Estimates, from a fitted model

ML-estimated formation enthalpy [eV per atom]
hexagonal AuPb (P63/mmc, hexagonal) is -0.11
C8Na is 0.04
AsBe2 is -0.11
CsTlFe2O4 is -1.6
monoclinic La2N2O2 (C2/m, monoclinic) is -2.4
Cd2N is 0.27
cubic InMnO2 (Fm-3m, cubic) is -1.8
Ga2Li6O16Se5 is -1.6